{"formula": "Hf₂Th₂InBN₂", "sg": "R3m", "xc": "ML-r2SCAN", "mean linear thermal expansion at 300 K [ppm/K]": 7.2}
{"formula": "W5Si9P", "sg": "I4mm", "xc": "ML-r2SCAN, quasi-harmonic to first order", "mean linear thermal expansion at 300 K by r2SCAN [10⁻⁶/K]": 6.5}